Surrogate-model predictions

When a TaNi3(100) (Pmmn)/Pd20Te7(11-20) (R-3) junction is calculated with surrogate r2SCAN+rVV10, the work of separation is 3.28 J m-2. We ran surrogate r2SCAN+rVV10 on a RuB2(001) (Pmmn)/CuAl2(110) (I4/mcm) junction and found that its work of separation is 3.81 J m-2. When Cu(001) deposited on O-terminated PdCoO2(0001) is calculated with surrogate r2SCAN+rVV10 (remark: this method has passed no lab check, and failed one on pairs that react), the work of separation is 3.43 J m-2. When a PdCoO2(01-12) (R-3m)/Na(111) (Im-3m) junction is calculated with surrogate r2SCAN+rVV10, the work of separation is 1.59 J m-2. When a Pt2Te3(0001) (R-3m)/LaAlO3(0001) (R-3c) junction is calculated with surrogate r2SCAN+rVV10 (remark: this method failed a lab check: work of separation), the work of separation is 0.32 J m-2. When Pnma NiGe(101) on Cmcm YGe(010) is calculated with surrogate r2SCAN+rVV10, the work of separation is 2.62 J m-2. When Cd(0001) deposited on PbWO4(101) is calculated with surrogate r2SCAN+rVV10 (remark: this method failed a lab check: a work of adhesion's change between two substrates), the work of separation is 0.43 J m-2. We ran surrogate r2SCAN+rVV10 on a W(100) (Pm-3n)/Co2Si(100) (Pnma) junction and found that its work of separation is 6 J m-2. We ran surrogate r2SCAN+rVV10 on an ErMg(111) (Pm-3m)/Na2Te(111) (Fm-3m) junction (remark: this method failed a lab check: work of separation) and found that its work of separation is 0.89 J m-2. We ran surrogate r2SCAN+rVV10 on a Ru2B3(10-10) (P63/mmc)/Pd2B(010) (Pnnm) junction and found that its work of separation is 3.32 J m-2. When Hf(0001) deposited on Si-terminated Mo3Si(110) is calculated with surrogate r2SCAN+rVV10 (remark: this method has passed no lab check, and failed one on pairs that react), the work of separation is 4.08 J m-2. When a Ni(100) (Fm-3m)/SrMg2Bi2(10-11) (P-3m1) junction is calculated with surrogate r2SCAN+rVV10 (remark: this method failed a lab check: work of separation), the work of separation is 1.79 J m-2.